crystal	symmetry	theory	isotopically pure average lattice thermal conductivity at 300 K (r2SCAN, BTE) [W/mK]
TeMo3W2Se5S4	P-3m1	ML-r2SCAN+D4	46